Estimates, from a fitted model

Table. ML-estimated volume per atom [Å³ per atom].
Sr2VCrO6 = 11.89
Gd$_{3}$Zn = 28.1
Na$_{2}$CuH$_{6}$Pb$_{2}$O$_{9}$ = 10.73
KBa2Sr2O8 = 16.75
GaSiH9C3Br2O = 13.45
GaH$_{5}$SeCl$_{5}$O$_{2}$ = 17.73
NaYMgO$_{3}$ = 12.14
Cu$_{2}$SiO$_{4}$ = 10.56
Cs2CoS2 (space group Ibam) = 31.8
Li$_{3}$AlO$_{3}$ = 9.38
NaIn2Te3Cl = 32.2
NaPrMo$_{2}$S$_{8}$ = 23.7
Yb$_{4}$Al$_{21.16}$Si$_{1.84}$Ni$_{6}$ = 16.14
MgZn$_{2}$Hg$_{2}$Se$_{5}$ = 25.4
Ge3O12Sc2Zn3 = 11.22
Li$_{2}$NaMoF$_{6}$ = 11.82
CsScMo$_{2}$O$_{8}$ = 18.84
CsH$_{4}$CN$_{3}$ = 11.32
Rb$_{2}$Li$_{0.97}$Tl$_{0.03}$InF$_{6}$ = 15.19
CsLiBa2Se3 = 33.6
MgBeCd8Ga6S19 = 22.4
LiCrPO$_{4}$ = 10.44
PHSF10 = 13.48
Ca2RbIO6 = 15.47